Properties predicted by machine learning for possibly hypothetical materials.

CdMgTe2 in R3m / ML-r2SCAN+rVV10 / average linear thermal expansion coefficient at 300 K 5 ×10⁻⁶ K⁻¹
rhenium(0001)–lanthanum oxide (0001) interface / ML-r2SCAN+rVV10 with HSE06 band edges / electron barrier height 1.9 eV
LaSiAs in P63/mmc / ML-r2SCAN / ρ(300 K) 41 μΩ·cm
β-Ga1.5Al0.5O3/β-In0.25Al0.75GaO3 heterojunction, pseudomorphic on β-Al0.25Ga1.75O3(010) / an ML model of a dielectric-dependent hybrid with spin–orbit coupling (remark: this method failed a lab check) / valence-band offset (β-Al0.5Ga1.5O3 minus β-Al0.75In0.25GaO3) 0.0 eV
Ba5P8 in C2/m, (001) surface, from the bulk band edges / ML-r2SCAN / ionization potential (IP) 2.7 eV
InTe2 in C2/m / ML-r2SCAN+D4 / bulk modulus B 25 GPa
MgCa3Ge2O8 in P21/c / ML-HSE06 / predicted band-gap energy 5.6 eV
MnHgTeO6 in P312 / ML-r2SCAN+U / rigidity modulus 42 GPa
chromium(110)–beryllium oxide (10−10) interface / ML-r2SCAN+rVV10 with HSE06 band edges / electron barrier height 5.0 eV
amorphous Ge30S29Si41 / ML-r2SCAN+rVV10 (remark: a learned potential made the glass) / tensile modulus 68 GPa
NiLaP in P4/nmm / ML-r2SCAN / rigidity modulus 38 GPa
monolayer WS2 on HfN(100) / ML-r2SCAN+rVV10 / unrelaxed work of adhesion 1.3 J m-2
Rh2Sb on InAlAs2(110) / ML-r2SCAN with HSE06 band edges (remark: this method failed a lab check) / electron barrier height 0.6 eV
Mn5Co2 in I4/mmm / ML-r2SCAN / ΔE_f -0.1 eV atom⁻¹
Pm-3m TiRu(110) on P21/c Sr2B2O5(001) / ML-r2SCAN+rVV10 with HSE06 band edges (remark: this method failed a lab check) / electron barrier height 1.4 eV
BaLaCuTe3 in Pnma / ML-r2SCAN / rigidity modulus 18 GPa
amorphous B18Ni75Zr7 / ML-r2SCAN (remark: a learned potential made the glass; the modulus is about 15% above a fully relaxed glass's) / tensile modulus 132 GPa
MgAl2Se4 in I-4 / ML-HSE06 / high-frequency dielectric constant 4.9
Sr2Mg5Zn5 in Pmmm, (010) surface / ML-r2SCAN / specific surface energy 0.8 J m-2
Hf6CuBi6S19Cl5 in P21/m / ML-HSE06 / predicted band-gap energy 1.7 eV
O-terminated diamond(100)–Sc2Sb interface / ML-r2SCAN with HSE06 band edges (remark: this method failed a lab check) / electron barrier height 3.1 eV
Li3LaNb4O12 in Im-3 / ML-PBEsol / bulk modulus B 182 GPa
amorphous Zr0.71Zn0.16Te0.09Nb0.04O1.86 / ML-r2SCAN with HSE06's shift (remark: a learned potential made the glass; this method failed a lab check) / predicted Tauc gap 4.4 eV
ZrHfBa2O6 in C2/m, point defect Vac_O[0], O-rich regime / ML-r2SCAN / energy of formation 7.1 eV